Compound  Symmetry  System  Theory  Remark  Result
CoCs2Te8Se8  P-4b2  temperature: 300  ML-r2SCAN+rVV10  -  Tr(κL)/3 of the isotopically pure material at 300 K (BTE, r2SCAN functional) 0.280 W m⁻¹ K⁻¹
amorphous ZnO–SnO2–GeO2 (42 mol% ZnO, 36 mol% SnO2, 22 mol% GeO2)  -  -  ML-r2SCAN  a learned potential made the glass  DC dielectric constant 13.0
PtPd2Sb3 (0001) surface  P6322  -  an ML model of the study of adsorption in HSE06 (starting from r2SCAN's structures)  -  HSE06 adsorption energy of CH3 0.85 eV
Be4P2Te  P3m1  -  ML-r2SCAN  -  electronic part of the relative permittivity at the r²SCAN level 9.5
ZnPt2Ba2 (1 1 0) surface  Fdd2  -  ML-r2SCAN  -  work function φ 2.27 eV
CdP2  I4122  Se(P) defect  ML-r2SCAN with HSE06 band edges  further charges may be stable  (+/0) level relative to the valence band maximum 1.38 eV
Fe (110)/rutile-type IrO2 (100)  -  -  ML-r2SCAN+rVV10  this method failed a lab check  interfacial cleavage energy 4.12 J m-2
MnHf6Ge53B8  Immm  -  ML-r2SCAN  -  compression modulus 91 GPa